Estimated by a model fitted to DFT

crystal & theory & work of interfacial separation [J m⁻²] \\
\hline
R3m InGaZnO$_4$(11$\bar{2}$0) on Fm$\bar{3}$m GeTe(111) & ML-r2SCAN+rVV10 & 0.86 \\